Estimates, from a fitted model

# ML-estimated band-gap energy [eV]; ML-estimated static dielectric constant
Pd₀.₉₈Pt₀.₀₂O: 0.87 13.1
KLu₇S₁₁: 2.36 13.6
MgNb₂S₆: 1.26 27.4
rhombohedral Ag₀.₆₅Bi₀.₁₁₂₅Sb₀.₃₃₇₅I₂ [R3̄m, #166]: 1.72 17.0
Cd₀.₉₈Ag₀.₀₂Te: 1.48 10.5
KIrCl₄: 2.26 5.2
Ga₁.₉₉Mn₀.₀₁O₃: 4.78 11.3
Pt₀.₉₇Se₀.₁₆S₁.₈₄: 0.88 17.0
Na₂Sn₀.₉Ru₀.₁O₃: 2.56 10.6
monoclinic Si₀.₉₇Ge₀.₀₃O₂ [Cc, #9]: 8.00 4.18
Cd₀.₉₆Mg₀.₀₄Te: 1.60 10.2
ordered CsS₁.₅Te₀.₅: 2.40 8.1
Cs₂NaGeBr₆: 2.31 8.2
monoclinic MoH₅Ag₀.₄₈C₅.₅₂O₃F₃ [C2/c, #15]: 2.37 4.41
ordered TlTe₀.₅Se₁.₅: 1.13 35.6
Ga0.22H0.05In0.78N: 1.34 12.3